Approximate values from a learned model for materials that may not exist (not first-principles results):

## Cu2Pt6SnB (copper platinum tin boride) (R-3m, rhombohedral)
ML-DFT (r2SCAN) results
width of the energy range where the principal components of Re ε differ in sign: 0.00 eV

## Y6Sn8Ge4Pd3Pt9 (I4/mmm, tetragonal)
ML-DFT (r2SCAN) results
width of the energy range where the principal components of Re ε differ in sign: 0.00 eV